Output of a DFT surrogate for known or invented materials:

Task: estimate the ML-r²SCAN result for Mg₂CdTeO₆ [P1].
Answer: bulk over shear modulus 2.2

Q: What does ML-r²SCAN give for intermetallic Sc₂NiSn₂ [C2/m]?
A: The unscreened plasma energy of free electrons is 2.7 eV.